Estimated by a model fitted to DFT

{"formula": "N2OSi2", "sg": "Cmc21, orthorhombic", "case": "In(Si)–F(N) center", "xc": "ML-estimated DFT-HSE06", "complex binding energy (F(N) (q = -2) + In(Si) (q = -1) -> (F(N)-In(Si)) (q = -3), isolated defects minus complex) [eV]": -0.29}
{"formula": "baddeleyite-type HfO2", "case": "Lu(Hf)–As(Hf) center", "xc": "ML-predicted DFT-HSE06", "complex binding energy (n-type limit, E_F = E_c, isolated defects minus complex) [eV]": -0.47}
{"formula": "zinc-blende BN", "sg": "F-43m, cubic", "case": "Ge(i) diffusion, doubly negative", "xc": "ML-estimated DFT-r2SCAN", "migration barrier [eV]": 2.36}
{"formula": "diamond-cubic Ge", "sg": "Fd-3m, cubic", "case": "vacancy-mediated Cl diffusion on the Ge sublattice, net charge 0", "xc": "ML-estimated DFT-r2SCAN", "migration barrier [eV]": 1.4}
{"formula": "monoclinic Ga2O3", "case": "Mn(Ga)–C(Ga) center", "xc": "ML-predicted DFT-HSE06", "remark": "shallow levels aren't counted", "(+/2+) CTL below the CBM [eV]": 2.69}
{"formula": "CoSi2", "sg": "Fm-3m", "case": "Al migration by the vacancy mechanism, fluorite-type, on Si's site, paired with a vacancy of Si", "xc": "ML-DFT-r2SCAN", "migration barrier [eV]": 1.87}
{"formula": "hexagonal La2O3", "sg": "P-3m1, trigonal", "case": "Ge(La)–Ga(La) center", "xc": "ML-predicted DFT-HSE06", "complex binding energy (Ga(La) (q = +1) + Ge(La) (q = +1) -> (Ga(La)-Ge(La)) (q = +2), isolated defects minus complex) [eV]": 0.33}
{"formula": "diamond cubic Si", "sg": "Fd-3m, cubic", "case": "Na(i)–Cl(i) center", "xc": "ML-predicted DFT-HSE06", "complex binding energy (Cl(i) (q = 0) + Na(i) (q = +1) -> (Cl(i)-Na(i)) (q = +1), isolated defects minus complex) [eV]": 0.31}
{"formula": "garnet Al5O12Y3", "sg": "Ia-3d, cubic", "case": "Sn(i) diffusion, net charge +4", "xc": "ML-DFT-r2SCAN", "migration barrier [eV]": 1.64}
{"formula": "zinc-blende Si0.5Ge0.5", "case": "Co(i)–Pt(Si) center, ordered arrangement of the alloy atoms", "xc": "ML-predicted DFT-HSE06", "remark": "shallow levels aren't counted", "(0/+) CTL above the VBM [eV]": 0.28}
{"formula": "monoclinic ZrO2", "sg": "P21/c", "case": "Ca on Zr's site next to S on O's site", "xc": "ML-estimated DFT-HSE06", "complex binding energy (Ca(Zr) (q = -2) + S(O) (q = +4) -> (Ca(Zr)-S(O)) (q = +2), isolated defects minus complex) [eV]": 2.45}
{"formula": "zinc-blende CdTe", "sg": "F-43m, cubic", "case": "Co(i) diffusion, singly negative", "xc": "surrogate DFT-HSE06", "migration barrier [eV]": 0.63}
{"formula": "anatase TiO2", "sg": "I41/amd", "case": "Al on Ti's site next to interstitial F", "xc": "ML-DFT-HSE06", "remark": "shallow levels aren't counted", "(-/0) CTL above the VBM [eV]": 1.19}
{"formula": "α-Al2O3", "sg": "R-3c, rhombohedral", "case": "Cu(i)–B(Al) center", "xc": "estimated DFT-HSE06", "complex binding energy (B(Al) (q = 0) + Cu(i) (q = +2) -> (B(Al)-Cu(i)) (q = +2), isolated defects minus complex) [eV]": 1.05}
{"formula": "4H-CSi", "case": "Sn(C)–Pt(Si) center", "xc": "surrogate DFT-HSE06", "remark": "shallow levels aren't counted", "(0/+) CTL below the CBM [eV]": 2.18}
{"formula": "ceria (CeO2)", "sg": "Fm-3m, cubic", "case": "Ce(O)–C(O) center", "xc": "surrogate DFT-HSE06", "complex binding energy (C(O) (q = -2) + Ce(O) (q = +1) -> (C(O)-Ce(O)) (q = -1), isolated defects minus complex) [eV]": 1.91}
{"formula": "zinc-blende GaAs", "sg": "F-43m", "case": "Fe on Ga's site next to interstitial Na", "xc": "ML-estimated DFT-HSE06", "remark": "shallow levels aren't counted", "(0/+) CTL above the VBM [eV]": 0.14}
{"formula": "wurtzite GaN", "case": "Cl(i)–Be(Ga) center", "xc": "ML-predicted DFT-HSE06", "remark": "shallow levels aren't counted", "(-/0) CTL below the CBM [eV]": 0.17}
{"formula": "ordered Hf0.5Zr0.5O2", "sg": "Pc, monoclinic", "case": "In(Zr)–As(O) center, ordered arrangement of the alloy atoms", "xc": "ML-estimated DFT-HSE06", "remark": "shallow levels aren't counted", "(2+/4+) CTL above the VBM [eV]": 1.98}
{"formula": "2H-WS2", "sg": "P63/mmc", "case": "B on W's site next to interstitial O", "xc": "ML-estimated DFT-HSE06", "complex binding energy (B(W) (q = -2) + O(i) (q = 0) -> (B(W)-O(i)) (q = -2), isolated defects minus complex) [eV]": 0.66}
{"formula": "rutile SnO2", "sg": "P42/mnm", "case": "In on Sn's site next to In on Sn's site", "xc": "ML-predicted DFT-HSE06", "remark": "shallow levels aren't counted", "(-/0) CTL above the VBM [eV]": 0.92}
{"formula": "GaInO4Zn", "sg": "P2/m, monoclinic", "case": "H(i)–Si(O) center, ordered arrangement of the alloy atoms", "xc": "ML-estimated DFT-HSE06", "remark": "shallow levels aren't counted", "(-/+) CTL above the VBM [eV]": 2.05}
{"formula": "β-N4Si3", "case": "O(i)–Al(Si) center", "xc": "ML-DFT-HSE06", "complex binding energy (Al(Si) (q = -1) + O(i) (q = 0) -> (Al(Si)-O(i)) (q = -1), isolated defects minus complex) [eV]": 0.37}
{"formula": "zinc-blende ZnSe", "sg": "F-43m", "case": "vacancy of Zn next to interstitial K", "xc": "ML-predicted DFT-HSE06", "remark": "shallow levels aren't counted", "(-/+) CTL below the CBM [eV]": 2.18}